Estimated by a model fitted to DFT

P63/mcm Y5Ge3(10-10) on I4/mcm TiSb2(101)
functional: estimated r2SCAN+rVV10
work of separation: 2.54 J/m²

film of NdTe(100) (Fm-3m) on SnO2(100) (P42/mnm)
functional: estimated r2SCAN+rVV10
remark: this method failed a lab check: work of separation
work of separation: 1.83 J/m²

film of NbAs(103) (I41md) on Bi2SiO5(110) (Cmc21)
functional: estimated r2SCAN+rVV10
remark: this method failed a lab check: work of separation
work of separation: 0.54 J/m²

film of Ta(110) (Im-3m) on As2Te3(201) (C2/m)
functional: estimated r2SCAN+rVV10
remark: this method failed a lab check: work of separation
work of separation: 2.95 J/m²

film of Pt6Si5(001) (P21/m) on Ti2AlN(10-10) (P63/mmc)
functional: estimated r2SCAN+rVV10
work of separation: 2.76 J/m²

film of LuPd(100) (Pm-3m) on BaTe(100) (Fm-3m)
functional: estimated r2SCAN+rVV10
remark: this method failed a lab check: work of separation
work of separation: 1.07 J/m²

Sc(0001) bonded to Zr-terminated Zr2SnC(0001) (211 MAX type)
functional: estimated r2SCAN+rVV10
remark: this method has passed no lab check, and failed one on pairs that react
work of separation: 3.03 J/m²

Cr(110) bonded to YAlO3(100) (orthorhombic perovskite type)
functional: estimated r2SCAN+rVV10
remark: this method failed a lab check: a work of adhesion's change between two substrates
work of separation: 2.11 J/m²

P4/mmm PdHg(101) on Fm-3m Pd(110)
functional: estimated r2SCAN+rVV10
work of separation: 2.7 J/m²

film of RbLuSe2(0001) (R-3m) on InAs(111)A (F-43m)
functional: estimated r2SCAN+rVV10
work of separation: 0.26 J/m²

film of YNi2(100) (Fd-3m) on Sb2TeSe2(0001) (R3m)
functional: estimated r2SCAN+rVV10
remark: this method failed a lab check: work of separation
work of separation: 2.28 J/m²

film of YB2(11-20) (P6/mmm) on Na2S(111) (Fm-3m)
functional: estimated r2SCAN+rVV10
remark: this method failed a lab check: work of separation
work of separation: 0.87 J/m²

film of MgAu(110) (Pm-3m) on CuS2(110) (Pa-3)
functional: estimated r2SCAN+rVV10
work of separation: 1.39 J/m²

film of Na(100) (Im-3m) on SrS2(001) (I4/mcm)
functional: estimated r2SCAN+rVV10
remark: this method failed a lab check: work of separation
work of separation: 1.99 J/m²

film of LuMg(110) (Pm-3m) on KBr(110) (Fm-3m)
functional: estimated r2SCAN+rVV10
remark: this method failed a lab check: work of separation
work of separation: 0.49 J/m²

film of In(110) (I4/mmm) on Nb3Au(110) (Pm-3n)
functional: estimated r2SCAN+rVV10
work of separation: 3.11 J/m²

Fm-3m Cu(110) on P-6m2 WC(11-20)
functional: estimated r2SCAN+rVV10
work of separation: 3.44 J/m²

film of LaOF(001) (P4/nmm) on CdS(110) (F-43m)
functional: estimated r2SCAN+rVV10
work of separation: 0.75 J/m²

P42/mnm TaO2(110) on P21/c La2Si2O7(001)
functional: estimated r2SCAN+rVV10
remark: this method failed a lab check: work of separation
work of separation: 1.4 J/m²

film of Li2Se(110) (Fm-3m) on NaO(10-10) (P-62m)
functional: estimated r2SCAN+rVV10
work of separation: 1.26 J/m²

film of PdHg(101) (P4/mmm) on PtSn2(110) (Fm-3m)
functional: estimated r2SCAN+rVV10
work of separation: 1.65 J/m²

film of Sn(110) (I41/amd) on CaIn2P2(0001) (P63/mmc)
functional: estimated r2SCAN+rVV10
remark: this method failed a lab check: work of separation
work of separation: 1.53 J/m²

film of CdSe(0001)B (P63mc) on LaBO3(100) (Pnma)
functional: estimated r2SCAN+rVV10
work of separation: 0.67 J/m²

Ru(0001) bonded to YF3(010) (β-YF3 type)
functional: estimated r2SCAN+rVV10
remark: this method failed a lab check: a work of adhesion's change between two substrates
work of separation: 0.43 J/m²

I4/m Ta4N5(001) on Fd-3m Lu2Ti2O7(100)
functional: estimated r2SCAN+rVV10
remark: this method failed a lab check: work of separation
work of separation: 1.95 J/m²

film of Ti4O5(100) (I4/m) on TaMoN(001) (P4/nmm)
functional: estimated r2SCAN+rVV10
work of separation: 2.13 J/m²

Cmcm CrB(010) on Fm-3m NbN(100)
functional: estimated r2SCAN+rVV10
work of separation: 3.38 J/m²

film of Cu(110) (Fm-3m) on La2O2Se(0001) (P-3m1)
functional: estimated r2SCAN+rVV10
remark: this method failed a lab check: work of separation
work of separation: 1.34 J/m²

film of AuSn(0001) (P63/mmc) on NiTe2(0001) (P-3m1)
functional: estimated r2SCAN+rVV10
work of separation: 0.98 J/m²

film of BaNbO3(110) (Pm-3m) on CuInSe2(103) (I-42d)
functional: estimated r2SCAN+rVV10
remark: this method failed a lab check: work of separation
work of separation: 1.14 J/m²

film of Y3Ge5(001) (Fdd2) on WSi2(101) (I4/mmm)
functional: estimated r2SCAN+rVV10
work of separation: 2.16 J/m²

film of BaMoO3(100) (Pm-3m) on TaC(100) (Fm-3m)
functional: estimated r2SCAN+rVV10
work of separation: 1.6 J/m²